Approximate values from a learned model for materials that may not exist:

the β-Ga₂O₃/β-Al₁.₂₅Ga₀.₇₅O₃ heterojunction, strained to β-Ga₂O₃ (001) was studied in an ML model of a dielectric-dependent hybrid + spin-orbit coupling (remark: this method failed a lab check), where its conduction band offset E_c(β-Al₁.₂₅Ga₀.₇₅O₃) − E_c(β-Ga₂O₃) equals 1.09 eV. the β-Al₁.₅In₀.₅O₃/β-Al₁.₅Ga₀.₅O₃ heterojunction, strained to β-Al₀.₇₅Ga₁.₂₅O₃ (010) was studied in an ML model of a dielectric-dependent hybrid + spin-orbit coupling (remark: this method failed a lab check), where its conduction band offset E_c(β-Al₁.₅Ga₀.₅O₃) − E_c(β-Al₁.₅In₀.₅O₃) equals 0.78 eV. Within an ML model of a dielectric-dependent hybrid + spin-orbit coupling, BiGa0.75Sc0.25O3/Ca0.5Pb0.5Hf0.5Ti0.5O3 on YScO3(001) (remark: this method failed a lab check) is found to have a conduction band offset E_c(Ca₀.₅Pb₀.₅Hf₀.₅Ti₀.₅O₃) − E_c(BiGa₀.₇₅Sc₀.₂₅O₃) of 0.12 eV. Within an ML model of a dielectric-dependent hybrid + spin-orbit coupling, the YInO₃/Y₀.₅Bi₀.₅Ga₀.₇₅Lu₀.₂₅O₃ heterojunction, strained to SrTiO₃ (001) (remark: this method failed a lab check) is found to have a conduction band offset E_c(Y₀.₅Bi₀.₅Ga₀.₇₅Lu₀.₂₅O₃) − E_c(YInO₃) of -0.04 eV. Within an ML model of a dielectric-dependent hybrid + spin-orbit coupling, the KTaO₃/NaTa₀.₅Sb₀.₅O₃ heterojunction, strained to SrTiO₃ (001) (remark: this method failed a lab check) is found to have a conduction band offset E_c(NaTa₀.₅Sb₀.₅O₃) − E_c(KTaO₃) of 1.13 eV. the BaHf₀.₂₅Ge₀.₇₅O₃/YGa₀.₂₅Lu₀.₇₅O₃ heterojunction, strained to LaInO₃ (001) was studied in an ML model of a dielectric-dependent hybrid + spin-orbit coupling (remark: this method failed a lab check), where its conduction band offset E_c(YGa₀.₂₅Lu₀.₇₅O₃) − E_c(BaHf₀.₂₅Ge₀.₇₅O₃) equals 2.96 eV. Within an ML model of a dielectric-dependent hybrid + spin-orbit coupling, β-AlGaO3/β-AlIn0.25Ga0.75O3 on β-Ga2O3(010) (remark: this method failed a lab check) is found to have a conduction band offset E_c(β-AlIn₀.₂₅Ga₀.₇₅O₃) − E_c(β-AlGaO₃) of -0.47 eV. the AgTaO₃/K₀.₅Na₀.₅SbO₃ heterojunction, strained to PbSn₀.₇₅Ti₀.₂₅O₃ (001) was studied in an ML model of a dielectric-dependent hybrid + spin-orbit coupling (remark: this method failed a lab check), where its conduction band offset E_c(K₀.₅Na₀.₅SbO₃) − E_c(AgTaO₃) equals -2.27 eV. Within an ML model of a dielectric-dependent hybrid + spin-orbit coupling, β-Al0.5In0.5GaO3/β-Al1.25Ga0.75O3 on β-AlGaO3(010) (remark: this method failed a lab check) is found to have a conduction band offset E_c(β-Al₁.₂₅Ga₀.₇₅O₃) − E_c(β-Al₀.₅In₀.₅GaO₃) of 1.59 eV. the SrZrO₃/SrZr₀.₇₅Ge₀.₂₅O₃ heterojunction, strained to CaSnO₃ (001) was studied in an ML model of a dielectric-dependent hybrid + spin-orbit coupling (remark: this method failed a lab check), where its conduction band offset E_c(SrZr₀.₇₅Ge₀.₂₅O₃) − E_c(SrZrO₃) equals 0.30 eV. Within an ML model of a dielectric-dependent hybrid + spin-orbit coupling, KNb0.5Sb0.5O3/Sr0.5Ca0.5Sn0.25Ti0.75O3 on Ba0.5Pb0.5Zr0.5Ge0.5O3(001) (remark: this method failed a lab check) is found to have a conduction band offset E_c(Sr₀.₅Ca₀.₅Sn₀.₂₅Ti₀.₇₅O₃) − E_c(KNb₀.₅Sb₀.₅O₃) of -0.25 eV. Within an ML model of a dielectric-dependent hybrid + spin-orbit coupling, the PbZr₀.₂₅Sn₀.₇₅O₃/YInO₃ heterojunction, strained to BaSn₀.₅Ge₀.₅O₃ (001) (remark: this method failed a lab check) is found to have a conduction band offset E_c(YInO₃) − E_c(PbZr₀.₂₅Sn₀.₇₅O₃) of 0.93 eV. Within an ML model of a dielectric-dependent hybrid + spin-orbit coupling, the PbSnO₃/KTa₀.₇₅Nb₀.₂₅O₃ heterojunction, strained to KTa₀.₇₅Nb₀.₂₅O₃ (001) (remark: this method failed a lab check) is found to have a conduction band offset E_c(KTa₀.₇₅Nb₀.₂₅O₃) − E_c(PbSnO₃) of -0.22 eV. the AgTaO₃/La₀.₅Y₀.₅ScO₃ heterojunction, strained to AgTa₀.₇₅Nb₀.₂₅O₃ (001) was studied in an ML model of a dielectric-dependent hybrid + spin-orbit coupling (remark: this method failed a lab check), where its conduction band offset E_c(La₀.₅Y₀.₅ScO₃) − E_c(AgTaO₃) equals 2.47 eV. Within an ML model of a dielectric-dependent hybrid + spin-orbit coupling, the K₀.₅Ag₀.₅NbO₃/PbTi₀.₂₅Ge₀.₇₅O₃ heterojunction, strained to NaNbO₃ (001) (remark: this method failed a lab check) is found to have a conduction band offset E_c(PbTi₀.₂₅Ge₀.₇₅O₃) − E_c(K₀.₅Ag₀.₅NbO₃) of 0.62 eV. Within an ML model of a dielectric-dependent hybrid + spin-orbit coupling, PbTiO3/La0.5Y0.5Al0.75Sc0.25O3 on SrGeO3(001) (remark: this method failed a lab check) is found to have a conduction band offset E_c(La₀.₅Y₀.₅Al₀.₇₅Sc₀.₂₅O₃) − E_c(PbTiO₃) of 3.10 eV. Within an ML model of a dielectric-dependent hybrid + spin-orbit coupling, the PbTiO₃/KNbO₃ heterojunction, strained to PrScO₃ (001) (remark: this method failed a lab check) is found to have a conduction band offset E_c(KNbO₃) − E_c(PbTiO₃) of -0.39 eV. Within an ML model of a dielectric-dependent hybrid + spin-orbit coupling, the PbZrO₃/LaAl₀.₂₅Sc₀.₇₅O₃ heterojunction, strained to PbZr₀.₇₅Sn₀.₂₅O₃ (001) (remark: this method failed a lab check) is found to have a conduction band offset E_c(LaAl₀.₂₅Sc₀.₇₅O₃) − E_c(PbZrO₃) of 1.78 eV. AgNbO3/YLuO3 on SrTiO3(001) was studied in an ML model of a dielectric-dependent hybrid + spin-orbit coupling (remark: this method failed a lab check), where its conduction band offset E_c(YLuO₃) − E_c(AgNbO₃) equals 3.89 eV. β-Ga2O3/β-Al1.25Ga0.75O3 on β-AlGaO3(001) was studied in an ML model of a dielectric-dependent hybrid + spin-orbit coupling (remark: this method failed a lab check), where its conduction band offset E_c(β-Al₁.₂₅Ga₀.₇₅O₃) − E_c(β-Ga₂O₃) equals 1.21 eV. the BaTiO₃/YInO₃ heterojunction, strained to LaInO₃ (001) was studied in an ML model of a dielectric-dependent hybrid + spin-orbit coupling (remark: this method failed a lab check), where its conduction band offset E_c(YInO₃) − E_c(BaTiO₃) equals 1.33 eV. Within an ML model of a dielectric-dependent hybrid + spin-orbit coupling, the SrSnO₃/K₀.₅Na₀.₅NbO₃ heterojunction, strained to SrTiO₃ (001) (remark: this method failed a lab check) is found to have a conduction band offset E_c(K₀.₅Na₀.₅NbO₃) − E_c(SrSnO₃) of -1.00 eV. Within an ML model of a dielectric-dependent hybrid + spin-orbit coupling, the Sr₀.₅Pb₀.₅HfO₃/KTaO₃ heterojunction, strained to SrTiO₃ (001) (remark: this method failed a lab check) is found to have a conduction band offset E_c(KTaO₃) − E_c(Sr₀.₅Pb₀.₅HfO₃) of -1.20 eV. Within an ML model of a dielectric-dependent hybrid + spin-orbit coupling, the LaGaO₃/NaTaO₃ heterojunction, strained to LaGaO₃ (001) (remark: this method failed a lab check) is found to have a conduction band offset E_c(NaTaO₃) − E_c(LaGaO₃) of -1.60 eV. Within an ML model of a dielectric-dependent hybrid + spin-orbit coupling, the β-Al₁.₂₅In₀.₂₅Ga₀.₅O₃/β-Al₁.₅In₀.₅O₃ heterojunction, strained to β-In₀.₅Ga₁.₅O₃ (001) (remark: this method failed a lab check) is found to have a conduction band offset E_c(β-Al₁.₅In₀.₅O₃) − E_c(β-Al₁.₂₅In₀.₂₅Ga₀.₅O₃) of 0.21 eV. LaGa0.75Sc0.25O3/KTa0.75Nb0.25O3 on NdGaO3(001) was studied in an ML model of a dielectric-dependent hybrid + spin-orbit coupling (remark: this method failed a lab check), where its conduction band offset E_c(KTa₀.₇₅Nb₀.₂₅O₃) − E_c(LaGa₀.₇₅Sc₀.₂₅O₃) equals -3.13 eV. the β-In₀.₂₅Ga₁.₇₅O₃/β-Al₀.₇₅In₀.₅Ga₀.₇₅O₃ heterojunction, strained to β-Al₀.₅Ga₁.₅O₃ (2̄01) was studied in an ML model of a dielectric-dependent hybrid + spin-orbit coupling (remark: this method failed a lab check), where its conduction band offset E_c(β-Al₀.₇₅In₀.₅Ga₀.₇₅O₃) − E_c(β-In₀.₂₅Ga₁.₇₅O₃) equals 0.22 eV. the La₀.₅Y₀.₅AlO₃/PbHfO₃ heterojunction, strained to KNbO₃ (001) was studied in an ML model of a dielectric-dependent hybrid + spin-orbit coupling (remark: this method failed a lab check), where its conduction band offset E_c(PbHfO₃) − E_c(La₀.₅Y₀.₅AlO₃) equals -2.51 eV. the AgTaO₃/Sr₀.₅Ca₀.₅HfO₃ heterojunction, strained to KTaO₃ (001) was studied in an ML model of a dielectric-dependent hybrid + spin-orbit coupling (remark: this method failed a lab check), where its conduction band offset E_c(Sr₀.₅Ca₀.₅HfO₃) − E_c(AgTaO₃) equals 2.28 eV. Within an ML model of a dielectric-dependent hybrid + spin-orbit coupling, KNbO3/AgNbO3 on SrTiO3(001) (remark: this method failed a lab check) is found to have a conduction band offset E_c(AgNbO₃) − E_c(KNbO₃) of 0.08 eV. β-Al1.25In0.5Ga0.25O3/β-Al0.5In0.25Ga1.25O3 on β-Al0.5Ga1.5O3(010) was studied in an ML model of a dielectric-dependent hybrid + spin-orbit coupling (remark: this method failed a lab check), where its conduction band offset E_c(β-Al₀.₅In₀.₂₅Ga₁.₂₅O₃) − E_c(β-Al₁.₂₅In₀.₅Ga₀.₂₅O₃) equals -0.14 eV. Within an ML model of a dielectric-dependent hybrid + spin-orbit coupling, BaSn0.5Ti0.5O3/SrZrO3 on PbHfO3(001) (remark: this method failed a lab check) is found to have a conduction band offset E_c(SrZrO₃) − E_c(BaSn₀.₅Ti₀.₅O₃) of 1.05 eV.